Surrogate-model predictions

## I-43d Y2C3(110) on top of I-42d ZnSnAs2(110)
surrogate r2SCAN+rVV10 results
remark: this method failed a lab check: work of separation
ideal work of separation: 2.09 J/m²

## P6_3/mmc Os(10-11) on top of Fm-3m Al(111)
surrogate r2SCAN+rVV10 results
ideal work of separation: 5.25 J/m²

## P3_221 SiO2(01-11) on top of Pm-3m Ca3SnO(110)
surrogate r2SCAN+rVV10 results
ideal work of separation: 2.38 J/m²

## P212121 BaGeO3(001) on I4122 CdAs2(110)
surrogate r2SCAN+rVV10 results
ideal work of separation: 0.8 J/m²

## Pm-3m LiTl(110) on top of P4_2/mnm MoO2(101)
surrogate r2SCAN+rVV10 results
ideal work of separation: 1.92 J/m²

## C2/m TaSb2(20-1) on top of Cmcm ZrGe2(001)
surrogate r2SCAN+rVV10 results
ideal work of separation: 1.68 J/m²

## R-3m KLaS2(10-11) on top of I-42d ZnSiAs2(110)
surrogate r2SCAN+rVV10 results
ideal work of separation: 0.3 J/m²

## CuZn(110) on TiN(110)
surrogate r2SCAN+rVV10 results
remark: this method has passed no lab check, and failed one on pairs that react
ideal work of separation: 2.82 J/m²

## Fm-3m Mg2Ge(111) on top of Cmcm KCuO2(010)
surrogate r2SCAN+rVV10 results
ideal work of separation: 0.83 J/m²

## I4/mmm ZrAl3(001) on Fm-3m HgF2(100)
surrogate r2SCAN+rVV10 results
remark: this method failed a lab check: work of separation
ideal work of separation: 3.91 J/m²

## Fm-3m Co(110) on top of Fm-3m Li2Te(110)
surrogate r2SCAN+rVV10 results
remark: this method failed a lab check: work of separation
ideal work of separation: 1.23 J/m²

## R-3m Ge4As2Te7(0001) on top of Fm-3m ZrO2(111)
surrogate r2SCAN+rVV10 results
ideal work of separation: 0.29 J/m²

## Cmce CoGe2(110) on top of P2_1/c Co2Al9(101)
surrogate r2SCAN+rVV10 results
ideal work of separation: 3.34 J/m²

## P6_3/mmc Ho(0001) on top of I4_1md TaP(103)
surrogate r2SCAN+rVV10 results
ideal work of separation: 3.35 J/m²

## Ba(110) on BaSO4(100)
surrogate r2SCAN+rVV10 results
remark: this method failed a lab check: a work of adhesion's change between two substrates
ideal work of separation: 0.9 J/m²

## Pm-3m SrHg(110) on top of F-43m CdS(110)
surrogate r2SCAN+rVV10 results
remark: this method failed a lab check: work of separation
ideal work of separation: 1.48 J/m²

## I4/mmm In(001) on top of P6_3mc CdBr2(0001)
surrogate r2SCAN+rVV10 results
remark: this method failed a lab check: work of separation
ideal work of separation: 0.25 J/m²

## Pm-3m ScAl3(111) on top of Fd-3m LuRh2(111)
surrogate r2SCAN+rVV10 results
ideal work of separation: 4.33 J/m²

## Imm2 Cu2SnTe3(101) on top of P6_3/mmc Ti(0001)
surrogate r2SCAN+rVV10 results
ideal work of separation: 2.85 J/m²

## I4/mmm SrGa4(101) on top of F-43m CuI(110)
surrogate r2SCAN+rVV10 results
remark: this method failed a lab check: work of separation
ideal work of separation: 1.1 J/m²

## I4/mcm CuAl2(101) on top of P4/mmm FePt(101)
surrogate r2SCAN+rVV10 results
ideal work of separation: 3.52 J/m²

## Fm-3m GdSb(100) on P-421m BaS3(001)
surrogate r2SCAN+rVV10 results
remark: this method failed a lab check: work of separation
ideal work of separation: 1.11 J/m²

## P2_1/c La2SiO5(10-1) on top of R-3m RbLuO2(10-14)
surrogate r2SCAN+rVV10 results
ideal work of separation: 0.88 J/m²

## P4_2/mnm ZnF2(110) on top of F-43m YPtSb(110)
surrogate r2SCAN+rVV10 results
ideal work of separation: 1.37 J/m²

## P4/mbm YB4(110) on Pm-3m HfRu(110)
surrogate r2SCAN+rVV10 results
ideal work of separation: 4.02 J/m²

## P6_3/mcm Zr5Ge3(0001) on top of P6_3/mmc WS2(0001)
surrogate r2SCAN+rVV10 results
remark: this method failed a lab check: work of separation
ideal work of separation: 1.25 J/m²

## P6_3/mmc Zr(0001) on top of R-3m PtCoO2(01-12)
surrogate r2SCAN+rVV10 results
ideal work of separation: 4.51 J/m²

## Pnma NiGe(101) on top of R-3m RbLaS2(10-14)
surrogate r2SCAN+rVV10 results
remark: this method failed a lab check: work of separation
ideal work of separation: 0.93 J/m²

## F-43m GaP(110) on top of Fm-3m ScN(100)
surrogate r2SCAN+rVV10 results
ideal work of separation: 0.59 J/m²

## P21/m NbSe3(001) on P63/mmc Os(0001)
surrogate r2SCAN+rVV10 results
ideal work of separation: 2.02 J/m²

## P6_3/mmc Ti2InN(0001) on top of R-3c LaAlO3(10-11)
surrogate r2SCAN+rVV10 results
remark: this method failed a lab check: work of separation
ideal work of separation: 1.95 J/m²

## Fm-3m ScAs(100) on top of Pm-3m LuPd(100)
surrogate r2SCAN+rVV10 results
ideal work of separation: 1.97 J/m²